According to ML-r²SCAN+rVV10, non-crystalline ZrO2-Sc2O3 (molar ratio 73.4:26.6) (remark: a learned potential made the glass) has a mean coordination of the cations of 6.31. According to ML-r²SCAN+rVV10, non-crystalline Bi2O3-Y2O3 (molar ratio 70:30) (remark: a learned potential made the glass) has a mean coordination of the cations of 5.18. At the ML-r²SCAN+rVV10 level, amorphous Ba50Pt22La18Y10 oxide (remark: a learned potential made the glass) shows a mean coordination of the cations of 5.78. According to ML-r²SCAN+rVV10, non-crystalline SnO2-GeO2 (molar ratio 75:25) (remark: a learned potential made the glass) has a mean coordination of the cations of 5.57. According to ML-r²SCAN+rVV10, amorphous Fe62Si38 oxynitride with 28% N (remark: a learned potential made the glass) has a mean coordination of the cations of 4.43. At the ML-r²SCAN+rVV10 level, amorphous Ta64Te36 oxide (remark: a learned potential made the glass) shows a mean coordination of the cations of 5.08. According to ML-r²SCAN+rVV10, amorphous B43Si39Zn18 oxide (remark: a learned potential made the glass) has a mean coordination of the cations of 3.56. At the ML-r²SCAN+rVV10 level, amorphous Nb46Ge30Pb21Si3 oxide (remark: a learned potential made the glass) shows a mean coordination of the cations of 5.18. According to ML-r²SCAN+rVV10, non-crystalline SiO2-B2O3-Al2O3-ZrO2 (molar ratio 59.2:25:6.6:9.2) (remark: a learned potential made the glass) has a mean coordination of the cations of 3.72. At the ML-r²SCAN+rVV10 level, non-crystalline BaO-SiO2-B2O3 (molar ratio 46.9:38.9:14.3) (remark: a learned potential made the glass) shows a mean coordination of the cations of 5.29. At the ML-r²SCAN+rVV10 level, non-crystalline HfO2-Y2O3-ZrO2 (molar ratio 68.5:10.5:21) (remark: a learned potential made the glass) shows a mean coordination of the cations of 6.48. At the ML-r²SCAN+rVV10 level, non-crystalline Si0.44Hf0.37B0.12La0.07O0.93N0.65 (remark: a learned potential made the glass) shows a mean coordination of the cations of 4.78. At the ML-r²SCAN+rVV10 level, non-crystalline CaO-GeO2 (molar ratio 59:41) (remark: a learned potential made the glass) shows a mean coordination of the cations of 5.34. At the ML-r²SCAN+rVV10 level, non-crystalline TeO2-TiO2 (molar ratio 87:13) (remark: a learned potential made the glass) shows a mean coordination of the cations of 4.25. According to ML-r²SCAN+rVV10, amorphous Cu45W29Hf26 oxide (remark: a learned potential made the glass) has a mean coordination of the cations of 5.22. According to ML-r²SCAN+rVV10, amorphous Fe83Ge17 oxide (remark: a learned potential made the glass) has a mean coordination of the cations of 4.87. At the ML-r²SCAN+rVV10 level, non-crystalline In2O3-Al2O3-SnO2-ZnO (molar ratio 49.2:17.5:18.3:15) (remark: a learned potential made the glass) shows a mean coordination of the cations of 5.31. At the ML-r²SCAN+rVV10 level, non-crystalline SnO2-Ga2O3-ZnO (molar ratio 59.5:19:21.4) (remark: a learned potential made the glass) shows a mean coordination of the cations of 5.26. According to ML-r²SCAN+rVV10, non-crystalline Si0.72In0.28O0.59N0.85 (remark: a learned potential made the glass) has a mean coordination of the cations of 4.42. According to ML-r²SCAN+rVV10, amorphous Ta67Fe33 oxide (remark: a learned potential made the glass) has a mean coordination of the cations of 5.45. According to ML-r²SCAN+rVV10, amorphous Si51La26Y23 oxynitride with 52% N (remark: a learned potential made the glass) has a mean coordination of the cations of 5.24. At the ML-r²SCAN+rVV10 level, non-crystalline Al2O3-SiO2-GeO2 (molar ratio 37.9:31.7:30.3) (remark: a learned potential made the glass) shows a mean coordination of the cations of 4.38. At the ML-r²SCAN+rVV10 level, non-crystalline La0.97Ca0.03O0.97N0.34 (remark: a learned potential made the glass) shows a mean coordination of the cations of 5.58. According to ML-r²SCAN+rVV10, amorphous Si63Ti37 oxynitride with 35% N (remark: a learned potential made the glass) has a mean coordination of the cations of 4.36. At the ML-r²SCAN+rVV10 level, amorphous Si95Co5 oxynitride with 19% N (remark: a learned potential made the glass) shows a mean coordination of the cations of 4.00. At the ML-r²SCAN+rVV10 level, non-crystalline In2O3-Al2O3-SnO2-TiO2 (molar ratio 36.2:17.7:35.4:10.8) (remark: a learned potential made the glass) shows a mean coordination of the cations of 5.46. According to ML-r²SCAN+rVV10, non-crystalline Al2O3-La2O3-P2O5 (molar ratio 69:25:6) (remark: a learned potential made the glass) has a mean coordination of the cations of 5.06. According to ML-r²SCAN+rVV10, non-crystalline ZnO-WO3-P2O5 (molar ratio 84.4:11.5:4.2) (remark: a learned potential made the glass) has a mean coordination of the cations of 4.35. According to ML-r²SCAN+rVV10, non-crystalline TiO2-SiO2-ZnO (molar ratio 57:30:13) (remark: a learned potential made the glass) has a mean coordination of the cations of 4.82. According to ML-r²SCAN+rVV10, amorphous Ge68H27Ta5 oxide (remark: a learned potential made the glass) has a mean coordination of the cations of 4.05. At the ML-r²SCAN+rVV10 level, non-crystalline Si0.57Y0.38B0.05O0.99N0.53 (remark: a learned potential made the glass) shows a mean coordination of the cations of 4.85. At the ML-r²SCAN+rVV10 level, non-crystalline In2O3-SnO2-SiO2 (molar ratio 46:32.1:21.9) (remark: a learned potential made the glass) shows a mean coordination of the cations of 5.45.